Predictions of a model fitted to DFT (not calculations):

TiSi₂ (001) (Cmcm)/Ba₃In₂O₆ (001) interface
functional: ML-r²SCAN+rVV10 with HSE06 band edges
remark: this method failed a lab check
electron barrier: -0.4 eV

NaCuVF7 (space group C2/c)
functional: ML-HSE
electronic permittivity: 2.4

Hf3Ta on amorphous Al2O3
functional: ML-r²SCAN
remark: a learned potential made the glass
unrelaxed work of separation: 4.0 J/m²

C6H17BiF2O5 (space group P-1)
functional: ML-r²SCAN+rVV10
mean electron effective mass: 5 m_e

1T-TaSe₂/1L-Bi₂Te₃
functional: ML-r²SCAN+rVV10
unrelaxed work of separation: 0.3 J/m²

Ni5 P2 Sc1 (space group Immm)
functional: ML-r²SCAN
bulk modulus: 188 GPa

amorphous Al42Y41Si17 oxide
functional: ML-r²SCAN with HSE06's shift
remark: a learned potential made the glass; this method failed a lab check
estimated Tauc gap: 6.0 eV

Mg1 W3 (space group Immm)
functional: ML-r²SCAN, quasi-harmonic to first order
mean linear thermal expansion at 300 K by r2SCAN: 6 10⁻⁶/K

Co3 La1 O8 Sr2 (space group P6/mmm)
functional: ML-HSE
estimated band gap: 0.9 eV

Nb₂CS₂/1L-ZrSe₂
functional: ML-r²SCAN+rVV10
unrelaxed work of separation: 0.3 J/m²

Na3AlP2 (space group Ibam)
functional: ML-r²SCAN+rVV10
remark: without LO-TO splitting
highest zone-center phonon frequency: 414 cm-1

GaN channel with an In₀.₇Ti₀.₃ON₀.₄₃ dielectric
functional: ML-r²SCAN with hybrid band edges
remark: a learned potential made the glass; this method failed a lab check
electron barrier: -0.9 eV